Output of a DFT surrogate for possibly hypothetical materials (not first-principles results).

Q: What does ML-r²SCAN give for the (Ga_Bi + Bi_Ga) defect complex in GaBiO₃ (No. 62) (charge: 0)?
A: The energy to exchange two nearby atoms is 2.90 eV.